Predictions of a model fitted to DFT for known or invented materials

Within ML-DFT-r2SCAN, PtCoH in P4/mmm is found to have a plasma frequency of 6.07 eV.
Within ML-r2SCAN+rVV10, Ga0.13Si0.17Se0.7 glass (remark: a learned potential made the glass) is found to have a Young's modulus of 16.5 GPa.
Al0.45Mg0.28Hf0.27O1.495 glass was studied in ML-r2SCAN+rVV10 (remark: a learned potential made the glass), where its density equals 5.31 g/cm³.
amorphous Mo49Mg18Te33 was studied in ML-r2SCAN+rVV10 (remark: a learned potential made the glass), where its density equals 6.68 g/cm³.
Within ML-PBEsol + spin-orbit coupling, EuHg7P16 in P-6m2 is found to have a resistivity at 300 K of 84 μΩ cm.
Within ML-r2SCAN+rVV10, the CrTaCsP4 (0001) surface in P-3m1 is found to have a surface energy of 0.26 J/m².
Ge and Mn on each other's sites in Mn5Ge2 in Ibam (charge: 0) was studied in ML-DFT-r2SCAN, where its energy to exchange two nearby atoms equals 1.66 eV.
Within ML-r2SCAN+rVV10 with HSE06 band edges, WSe2(0001) (P63/mmc) contacted by Pt(100) (Fm-3m) (remark: this method failed a lab check) is found to have an electron barrier of 0.85 eV.
Sc4CNS2 in P2/m was studied in ML-DFT-r2SCAN (remark: without LO-TO splitting), where its top optical phonon equals 576 cm⁻¹.
Within ML-r2SCAN+rVV10 with HSE06 band edges, SiC2N4(100) (Pn-3m) on Cu2CdSiTe4(001) (I-42m) is found to have a valence offset (film less substrate) of -2.27 eV.
Within ML-DFT-r2SCAN, YSn3 on top of N-terminated diamond(001) is found to have an interface energy of 2.30 J/m².
Ga0.84Al0.16O1.5 glass was studied in ML-r2SCAN+rVV10 (remark: a learned potential made the glass), where its formation energy equals -2.19 eV/atom.
Within ML-DFT-r2SCAN, STe2 in P63mc is found to have an energy of formation of 0.12 eV per atom.
Within ML-r2SCAN, quasi-harmonic to first order, Cu5BO3Se in P1 is found to have a mean linear thermal expansion at 300 K by r2SCAN of 12.9 10⁻⁶/K.
Within ML-DFT-r2SCAN, the V3Nb8N12 (10-11) surface in R-3m is found to have a surface energy of 2.18 J/m².
Zr2HfAc3N3O6 in C2/c was studied in ML-DFT-r2SCAN, where its shear modulus equals 93 GPa.
Within ML-DFT-HSE06, titanium substituting for tantalum (TiTa) in TaRhSr4O8 in Cmmm (remark: further charges may be stable) is found to have a transition level above valence band (+1/0) of 0.33 eV.
RbBr(110) (Fm-3m) contacted by SrSn(010) (Cmcm) was studied in ML-r2SCAN+rVV10 with HSE06 band edges (remark: this method failed a lab check), where its electron barrier equals 0.51 eV.
Pd on Se's site in SeO2 in P41212 was studied in an ML model of the study of a defect (r2SCAN, against HSE06's band edges) (remark: further charges may be stable), where its defect's formation energy in mid-gap, under the growth that favours it equals 1.79 eV.
Within ML-r2SCAN+D3, amorphous Sb24Ga10Ge8Se58 (remark: a learned potential made the glass) is found to have a predicted gap without tail states of 1.60 eV.
Within ML-DFT-r2SCAN, amorphous Al2O3 with a Sr3Re overlayer (remark: a learned potential made the glass; this method failed a lab check) is found to have an effective work function of 3.26 eV.
amorphous Si61Ta32Mn7 oxide was studied in ML-DFT-r2SCAN (remark: a learned potential made the glass), where its predicted gap with tail states equals 3.80 eV.
Within ML-DFT-r2SCAN, Ti10GeBi2O25 in P31m is found to have a hole mass of 3.6 m_e.
Mo2Nb2O11 in Pmn21 was studied in ML-DFT-r2SCAN (remark: without LO-TO splitting), where its top optical phonon equals 1019 cm⁻¹.
Within ML-DFT-HSE06, WTeO6 in Fm-3m is found to have a static permittivity of 29.9.
AuLaO2 in R-3m was studied in ML-DFT-r2SCAN, where its mean electron mass equals 0.66 electron masses.
Within ML-DFT-r2SCAN, amorphous ZrO2 with a Ni3Ti overlayer, with 7 interfacial O atoms per nm² (remark: a learned potential made the glass) is found to have a unrelaxed work of separation of 3.75 J/m².
the Ga5CoSc6 (001) surface in Cmmm was studied in ML-DFT-r2SCAN, where its work function equals 3.76 eV.
Within ML-r2SCAN+rVV10, Zn0.4Sr0.27Al0.21Ge0.12O1.225 glass (remark: a learned potential made the glass) is found to have a formation energy of -2.43 eV/atom.
Within ML-r2SCAN+rVV10, the CoSi2(110)/ZrS2 monolayer junction is found to have a unrelaxed work of separation of 0.78 J/m².
Within ML-r2SCAN+rVV10, the CdOHBr (02-21) surface in R3m is found to have a surface energy of 0.41 J/m².
Within ML-r2SCAN with HSE06 band edges, nitrogen substituting for oxygen (NO) in CuMgO2 in Pmc21 (remark: further charges may be stable) is found to have a transition level above valence band (+1/0) of 0.62 eV.